Surrogate-model predictions

ScTe(10-10) [P6_3/mmc] on Pd3Te2(110) [Cmcm]
functional: estimated r2SCAN+rVV10
work of separation W_sep: 1.07 J m-2